tetragonal CaIn4Sn4 (I4/mmm) / ML-DFT-r2SCAN / elastic tensor component C44 7.5 GPa
tetragonal Ca5GeSi2 (I4/mcm) / ML-DFT-r2SCAN / elastic tensor component C44 34.7 GPa
Sc2NiZn2 (C2/m) / ML-DFT-r2SCAN / elastic tensor component C44 41.6 GPa
orthorhombic ordered Zr0.5Ti1.5N (Amm2) / ML-DFT-r2SCAN / elastic tensor component C44 95.3 GPa